Estimates, from a fitted model

For each compound: ML-estimated low-frequency dielectric constant; ML-estimated Debye temperature Θ_D [K]; ML-estimated thermal conductivity k [W/(cm K)]; ML-estimated average volume per atom [Å³/atom]
Ba3Zr2RuO9 is 32.8 490 0.034 14.09
Mg3(SmO3)2 is 17.2 530 0.034 12.03
Li4BH7 is 8.3 630 0.033 8.56
Ba3NiN2O is 28.3 220 0.013 21.9
BaTi2PbO6 (P4mm, #99) is 402 360 0.023 12.77
InTe2H2CO6 is 10.6 240 0.013 13.88
InAs2H6NO6 is 7.3 310 0.013 10.78
SrNdGaO4 is 19.5 460 0.028 13.25